* orthorhombic Hf3NbGa2 in Cmmm: ML-r2SCAN second-order elastic constant C66 42 GPa